Estimated by a model fitted to DFT

cubic La(110) on top of Ho(10-10) was studied in estimated r2SCAN+rVV10, where its work of separation equals 2.02 J/m^2.